Source of all values: a machine-learned model estimating the named method's output, not calculations or measurements. Some random noise has been added.

Property: interfacial segregation energy; system: Hf on Si(110) with interstitial Nb at the interface (remark: an idealized interface); estimated DFT-r2SCAN value: -2.50 eV.
For an extra Ag atom between lattice sites at the interface of a-Al0.8Y0.2O1.5 on Ge(001) (remark: an idealized interface; a learned potential made the glass), estimated DFT-r2SCAN gives the interface segregation energy (lowest-energy interface site minus semiconductor bulk site) as -1.01 eV.
In this work, the dopant segregation energy (best interface site relative to the semiconductor interior, negative if the interface is preferred) for an interface between Ni3Si and Ge(111) containing the Au_i defect (remark: an idealized interface) at the estimated DFT-r2SCAN level is -2.59 eV.
This section concerns an interface between Mo3Si and Ge(110) containing H at an interstitial site (remark: an idealized interface), whose solute segregation energy (energy with the dopant at its preferred interface site less that with it in the semiconductor) in estimated DFT-r2SCAN is -1.2 eV.
With the estimated DFT-r2SCAN functional, the interface segregation energy for substitutional B placed at the V3Pd-on-Si(110) interface (remark: an idealized interface) works out to -1.2 eV.
With the estimated DFT-r2SCAN functional, the segregation energy (negative when the best interface site is more stable than a site inside the semiconductor) for a single C atom replacing Ge where YGa meets Ge(001) (remark: an idealized interface) works out to -0.37 eV.
Within estimated DFT-r2SCAN, the interface segregation energy (referenced to the dopant inside the semiconductor, negative if the best interface site attracts it) for an interface between Ni2Ga3 (relaxed from COD 7221118) and Si(110) containing substitutional Sb on the Si site (remark: an idealized interface) comes to about -0.66 eV.
If you need the segregation energy per dopant atom for the B_i defect at the Si(110) face beneath a layer of Mg (hcp) (remark: an idealized interface), estimated DFT-r2SCAN gives -2.9 eV.
If you need the solute segregation energy (energy with the dopant at its preferred interface site less that with it in the semiconductor) for an extra Ru atom between lattice sites at the interface of Ge(110) with an overlayer of TiNiGa (relaxed from COD 1522447) (remark: an idealized interface), estimated DFT-r2SCAN gives -2.95 eV.
Result for the Na interstitial at the buried interface of Ru-covered Ge(001) (remark: an idealized interface), estimated DFT-r2SCAN level, segregation energy (dopant energy at the best interface site minus that inside the semiconductor): -1.72 eV.
We report the estimated DFT-r2SCAN best-site segregation energy for S on a host lattice site at the interface of WB2 on Si(111) (remark: an idealized interface) as -2.51 eV.
